Wherever a method is named below, the value is a machine-learned estimate of what it would give, not a calculation or measurement. Some random noise has been added.

The estimated r2SCAN work of separation for the CuPd(110)/In2O3(110) (bixbyite structure) boundary decorated with a sheet density of 2.8e14 C atoms per cm² (remark: not checked against measurements) is about 1.54 J/m2.
Within the estimated r2SCAN+rVV10 approximation, the separation energy per unit area (after relaxation, impurity kept on the side that minimizes the energy) for Ag(111)/Ti-ended Mn5Si3-type Ti5Si3(0001) with O at a coverage of 0.86 ML between film and substrate (remark: this method has passed no lab check, and failed one on pairs that react) takes the value 0.8 J/m2.
What does estimated HSE06 give for the pair binding energy of the 1NN complex of substitutional Zr on the Ge site with a substitutional Cu atom in Ge (Fd-3m) (remark: all defects neutral)? 1.5 eV.
Our estimated HSE06 estimate of the defect-defect binding energy for Bi at a site normally held by O paired with the Ni_i defect at nearest-neighbour distance in cuprite Cu2O (remark: all defects neutral) is 1.2 eV.
With estimated r2SCAN, the relaxed work of adhesion for a layer of Ga(010) on a substrate of MgF2(100) (rutile structure) with Al at an areal density of 4.5 nm^-2 sandwiched between them (remark: not checked against measurements) is 0.1 J/m2.
The estimated HSE06 association energy (energy released on pairing, with all species neutral) for the 1NN complex of an extra H atom between lattice sites with Cu occupying one Be site in BeO (P63mc) is about 5.77 eV.
System: the Ti interstitial adjacent to W at an interstitial site in silicon; functional: estimated HSE06; binding energy (neutral pair relative to its separate neutral parts, positive if bound): 0.9 eV.
In this work, the total binding energy (neutral cluster relative to all its separate neutral parts, positive if bound) for a vacancy decorated with one C and two Mg on adjacent substitutional sites in silicon at the estimated HSE06 level is about 4.2 eV.
For the defect-pair binding energy for a vacant As site paired with the W_Ga substitutional defect at nearest-neighbour distance in InGaAs2 (P-4m2) (remark: all defects neutral), the estimated HSE06 value is -0.44 eV.
If estimated r2SCAN is used for As on the Si sublattice at the interface of Al on SiGe(001) (remark: an idealized interface), the resulting solute segregation energy (energy with the dopant at its preferred interface site less that with it in the semiconductor) is -0.5 eV.
The table lists the estimated HSE06 association energy (energy released on pairing, with all species neutral) for one Sc atom in place of a host Si atom adjacent to P occupying one Si site in SiGe (F-43m) as 1.3 eV.
The predicted neutral-pair binding energy (positive when the pair is more stable than its separate neutral parts) for the Au-on-Hf substitution and the O monovacancy side by side in polar orthorhombic HfO2, using estimated HSE06, is 5.1 eV.
The predicted binding energy (drop in energy from two distant neutral defects to one neutral pair) for the nearest-neighbour configuration of the Li_Si substitutional defect and the Cu-on-Si substitution in silicon, using estimated HSE06, is 1.5 eV.
